{"formula": "NaTlO2", "sg": "P41212", "xc": "ML-HSE06 hybrid DFT", "predicted VBM–CBM gap [eV]": 1.57}
{"formula": "ML WSSe (S side down) contacted by Mo(111)", "xc": "ML-r²SCAN+rVV10", "work of adhesion W_adh for rigid separation [J m-2]": 1.84}
{"formula": "a-SiO2–Al2O3–Y2O3 (70.1 mol% SiO2, 16.2 mol% Al2O3, 13.6 mol% Y2O3)", "xc": "an ML model of a learned potential", "volumetric mass density [g/cm³]": 2.99}
{"formula": "Zn3Co2O8", "sg": "P-1", "xc": "ML-r²SCAN+U and HSE06", "static k value": 14.9}
{"formula": "PbZrO3–Ba0.5Sr0.5Zr0.75Sn0.25O3 heterointerface (substrate: GdScO3(001))", "xc": "an ML model of a dielectric-dependent hybrid with spin–orbit coupling", "remark": "this method failed a lab check", "conduction band offset ΔEc (positive if lower in PbZrO3) [eV]": 1.39}
{"formula": "amorphous Fe62La38 oxynitride with 23% N", "xc": "ML-r²SCAN+rVV10", "remark": "a learned potential made the glass", "formation energy [eV atom⁻¹]": -2.29}
{"formula": "Ca7Ge3N2", "sg": "Cmmm", "case": "(010) surface", "xc": "ML-r2SCAN meta-GGA", "workfunction [eV]": 3.13}
{"formula": "serrabrancaite (MnPO4·H2O)", "xc": "ML-r²SCAN+U and HSE06", "high-frequency dielectric constant": 3.11}
{"formula": "Sr3Ca6Zn9CF40", "sg": "P2/m", "xc": "ML-r2SCAN meta-GGA", "electron effective mass [m0]": 0.98}
{"formula": "Ba3FeB9O18", "sg": "P63/m", "xc": "ML-r2SCAN meta-GGA", "hole mass [m0]": 7.1}
{"formula": "ScMg2Rh4In", "sg": "P4/mmm", "case": "(111) surface", "xc": "ML-r2SCAN meta-GGA", "workfunction [eV]": 4.00}
{"formula": "Pm-3m ThTe(110) on R-3c LaAlO3(01-12)", "xc": "ML-r²SCAN+rVV10 with HSE06 band edges", "remark": "this method failed a lab check", "Schottky barrier Φn [eV]": 1.40}